Machine-learning estimates, not calculations

{"formula": "P-3m1 Sc2C(0001) on I-42m Cu2HgGeS4(103)", "xc": "ML-predicted r2SCAN+rVV10", "remark": "this method failed a lab check: work of separation", "work of separation [J/m²]": 3.21}
{"formula": "Fe2B(001) [I4/mcm] on ScAl3(100) [Pm-3m]", "xc": "ML-predicted r2SCAN+rVV10", "work of separation [J/m²]": 3.95}
{"formula": "TaMoN(001) [P4/nmm] on YSb(100) [Fm-3m]", "xc": "ML-predicted r2SCAN+rVV10", "work of separation [J/m²]": 1.1}
{"formula": "Tc(10-11) [P6_3/mmc] on LiF(100) [Fm-3m]", "xc": "ML-predicted r2SCAN+rVV10", "remark": "this method failed a lab check: work of separation", "work of separation [J/m²]": 0.52}
{"formula": "Rh(111) coating on MgB-terminated MgB2(10−14)", "xc": "ML-predicted r2SCAN+rVV10", "remark": "this method has passed no lab check, and failed one on pairs that react", "work of separation [J/m²]": 3.85}
{"formula": "Pm-3m LaMg(100) on I4/m Hf5Te4(100)", "xc": "ML-predicted r2SCAN+rVV10", "work of separation [J/m²]": 1.06}
{"formula": "Ni(111) on Ti-ended Ti5Si3(0001) (Mn5Si3 structure)", "xc": "ML-predicted r2SCAN+rVV10", "remark": "this method has passed no lab check, and failed one on pairs that react", "work of separation [J/m²]": 3.79}
{"formula": "LaMg(110) [Pm-3m] on CoSi(100) [P2_13]", "xc": "ML-predicted r2SCAN+rVV10", "work of separation [J/m²]": 2.81}
{"formula": "Cu3Al(001) [Pmmn] on Cu2ZnGeS4(001) [I-42m]", "xc": "ML-predicted r2SCAN+rVV10", "remark": "this method failed a lab check: work of separation", "work of separation [J/m²]": 1.12}
{"formula": "AlP(110) [F-43m] on Te2O5(001) [P2_1]", "xc": "ML-predicted r2SCAN+rVV10", "work of separation [J/m²]": 1.72}
{"formula": "NbFeSb(110) [F-43m] on MgTe2O5(110) [Pbcn]", "xc": "ML-predicted r2SCAN+rVV10", "work of separation [J/m²]": 1.93}
{"formula": "Ag(111) coating on SrMoO3(110)", "xc": "ML-predicted r2SCAN+rVV10", "remark": "this method has passed no lab check, and failed one on pairs that react", "work of separation [J/m²]": 1.01}
{"formula": "AgMg(110) on Ta2B(101) (CuAl2 structure)", "xc": "ML-predicted r2SCAN+rVV10", "remark": "this method has passed no lab check, and failed one on pairs that react", "work of separation [J/m²]": 2.8}
{"formula": "Ca(110) [Fm-3m] on ZrN(100) [Fm-3m]", "xc": "ML-predicted r2SCAN+rVV10", "work of separation [J/m²]": 1.11}
{"formula": "Rh2P(111) [Fm-3m] on AgCuS(001) [Cmcm]", "xc": "ML-predicted r2SCAN+rVV10", "remark": "this method failed a lab check: work of separation", "work of separation [J/m²]": 2.1}
{"formula": "Ag(001) coating on YSi(010)", "xc": "ML-predicted r2SCAN+rVV10", "remark": "this method has passed no lab check, and failed one on pairs that react", "work of separation [J/m²]": 1.8}